These calculated values have been blurred a little, so none is exact

Compound	Symmetry	Case	Functional	Remark	Result
IGZO (InGaZnO4)	P2/m, monoclinic	O–Si defect pair (O_i–Si_Ga), an ordered alloy	approximate hybrid DFT (HSE06)	-	E_CBM - E(+2/+1) 2.7 eV
diamond cubic silicon	-	Te–Se defect pair (Te_Si–Se_Si)	approximate hybrid DFT (HSE06)	-	E_CBM - E(+1/0) -0.31 eV
4H-SiC	P63mc	B on C's site next to Mg on Si's site	approximate hybrid DFT (HSE06)	B_C–Mg_Si can rearrange into a lower defect	E_CBM - E(-1/-2) 1.5 eV
hexagonal germania	-	Si–P defect pair (Si_Ge–P_Ge)	approximate hybrid DFT (HSE06)	P_Ge–Si_Ge(-1) has rearranged away from the named sites; the host may rearrange around P_Ge–Si_Ge(-1)	E_CBM - E(+1/-1) 0.24 eV
zinc-blende AlAs	F-43m	O on As's site next to Te on As's site	approximate hybrid DFT (HSE06)	the host may rearrange around O_As–Te_As(0)	E_CBM - E(+2/0) 1.36 eV